Within ML-r2SCAN+U, TiP2O7 (P63/m) is found to have a conduction-band effective mass of 3 m_e. Within ML-HSE06, GeS (Fm$\bar{3}$m) is found to have an estimated bandgap energy of 0.1 eV. Within ML-r2SCAN+U, AlCrV$_{2}$O$_{8}$ (C2/m) is found to have a shear modulus of 72 GPa. Ra$_{4}$KAuO$_{6}$ (Cmcm) was studied in ML-r²SCAN, where its electronic contribution to the dielectric constant from r2SCAN equals 4.2. Within ML-HSE06+SOC, Al0.5625Ga0.4375As/Al0.9375Ga0.0625P on Al0.3125Ga0.6875P(001) (remark: this method failed a lab check) is found to have a conduction band step from Al$_{0.5625}$Ga$_{0.4375}$As to Al$_{0.9375}$Ga$_{0.0625}$P of -0.3 eV. Within ML-r2SCAN+U, BaMnIrO$_{6}$ (P312) is found to have a hole eff. mass of 4 m_e. NaTa3O8 (P21/c) was studied in ML-r2SCAN+rVV10, where its direction-averaged phonon thermal conductivity of the isotopically pure crystal at 300 K from the Boltzmann transport equation with r2SCAN equals 4 W/(m K). Within ML-r2SCAN with HSE06's shift, non-crystalline Ti–O–N (35.5 at.% Ti, 51.6 at.% O and 12.9 at.% N) (remark: a learned potential made the glass; this method failed a lab check) is found to have an estimated E$_{Tauc}$ of 3.3 eV.